Predictions of a model fitted to DFT (not simulated directly)

Q: What does ML-r2SCAN with hybrid band edges give for a-Mg2Nd2O5 deposited on ML MoS2 (remark: a learned potential made the glass; this method failed a lab check; 4f levels left out)?
A: The electron barrier is 3.37 eV.

Task: estimate the ML-r2SCAN with hybrid band edges result for amorphous Sn0.8Hf0.2O1.22N0.52 on monolayer WS2 (remark: a learned potential made the glass; this method failed a lab check).
Answer: electron barrier -0.49 eV

Task: estimate the ML-r2SCAN with hybrid band edges result for a-Ca0.6Hf0.4O1.4 deposited on GaN (remark: a learned potential made the glass; this method failed a lab check).
Answer: electron barrier 1.63 eV

Task: estimate the ML-r2SCAN with hybrid band edges result for a-Ga0.8Si0.2O1.16N0.29 deposited on SiGe3 (remark: a learned potential made the glass; this method failed a lab check).
Answer: electron barrier 0.47 eV

Task: estimate the ML-r2SCAN with hybrid band edges, after melting in r2SCAN result for amorphous Zr0.6P0.4O1.8 on 4H-SiC (remark: this method failed a lab check).
Answer: electron barrier 1.46 eV

Task: estimate the ML-r2SCAN with hybrid band edges result for a-Ta0.9Zr0.1O2.35 deposited on ML MoS2 (remark: a learned potential made the glass; this method failed a lab check).
Answer: electron barrier 1.17 eV

Q: What does ML-r2SCAN with hybrid band edges give for a-Fe0.7Ga0.3O1.29N0.14 deposited on GaAs (remark: a learned potential made the glass; this method failed a lab check)?
A: The electron barrier is 0.82 eV.

Task: estimate the ML-r2SCAN with hybrid band edges result for a-Ti0.5Zr0.5O1.45N0.36 deposited on Si (remark: a learned potential made the glass; this method failed a lab check).
Answer: electron barrier 0.15 eV

Q: What does ML-r2SCAN with hybrid band edges give for amorphous Nb0.7Ga0.3O2.2 on GaN (remark: a learned potential made the glass; this method failed a lab check)?
A: The electron barrier is 1.03 eV.

Q: What does ML-r2SCAN with hybrid band edges give for amorphous Al0.5Si0.5O1.07N0.46 on Si (remark: a learned potential made the glass; this method failed a lab check)?
A: The electron barrier is 1.78 eV.

Task: estimate the ML-r2SCAN with hybrid band edges result for amorphous La0.9Ti0.1O1.13N0.28 on SiGe (remark: a learned potential made the glass; this method failed a lab check).
Answer: electron barrier 1.52 eV

Task: estimate the ML-r2SCAN with hybrid band edges result for a-Y0.9Ta0.1O1.6 deposited on 4H-SiC (remark: a learned potential made the glass; this method failed a lab check).
Answer: electron barrier 0.03 eV

Task: estimate the ML-r2SCAN with hybrid band edges result for a-Be0.9Ti0.1O1.1 deposited on GaN (remark: a learned potential made the glass; this method failed a lab check).
Answer: electron barrier 2.03 eV

Q: What does ML-r2SCAN with hybrid band edges give for a-Gd0.9B0.1O1.5 deposited on 4H-SiC (remark: a learned potential made the glass; this method failed a lab check)?
A: The electron barrier is 0.05 eV.

Q: What does ML-r2SCAN with hybrid band edges give for amorphous Hf0.9In0.1O1.95 on Ge (remark: a learned potential made the glass; this method failed a lab check)?
A: The electron barrier is 2.30 eV.

Q: What does ML-r2SCAN with hybrid band edges give for amorphous Zr0.7Mg0.3O1.7 on monolayer WS2 (remark: a learned potential made the glass; this method failed a lab check)?
A: The electron barrier is 2.06 eV.

Task: estimate the ML-r2SCAN with hybrid band edges result for a-Ti0.7Al0.3O1.59N0.18 deposited on GaN (remark: a learned potential made the glass; this method failed a lab check).
Answer: electron barrier 0.73 eV

Q: What does ML-r2SCAN with hybrid band edges give for a-Ge2Dy2O7 deposited on 4H-SiC (remark: a learned potential made the glass; this method failed a lab check; 4f levels left out)?
A: The electron barrier is 0.22 eV.

Q: What does ML-r2SCAN with hybrid band edges give for a-Ba2Y2O5 deposited on InGaAs2 (remark: a learned potential made the glass; this method failed a lab check)?
A: The electron barrier is 2.18 eV.

Task: estimate the ML-r2SCAN with hybrid band edges result for a-Zr0.7Ti0.3O1.71As0.19 deposited on 4H-SiC (remark: a learned potential made the glass; this method failed a lab check).
Answer: electron barrier -0.14 eV

Q: What does ML-r2SCAN with hybrid band edges give for amorphous Sc1O1.29N0.14 on monolayer MoS2 (remark: a learned potential made the glass; this method failed a lab check)?
A: The electron barrier is 2.66 eV.

Task: estimate the ML-r2SCAN with hybrid band edges result for a-Ta0.6Zr0.4O2.3 deposited on GaN (remark: a learned potential made the glass; this method failed a lab check).
Answer: electron barrier 1.32 eV

Q: What does ML-r2SCAN with hybrid band edges give for a-Sr0.8Nb0.2O1.3 deposited on GaN (remark: a learned potential made the glass; this method failed a lab check)?
A: The electron barrier is 1.41 eV.

Q: What does ML-r2SCAN with hybrid band edges give for amorphous Al0.9Ba0.1O1.45 on Ge (remark: a learned potential made the glass; this method failed a lab check)?
A: The electron barrier is 2.84 eV.